Estimated by a model fitted to DFT

Q: What does estimated r²SCAN+rVV10 give for a VNi₃ (101)/YB₄ (100) stack?
A: The interfacial work of separation is 3.65 J m⁻².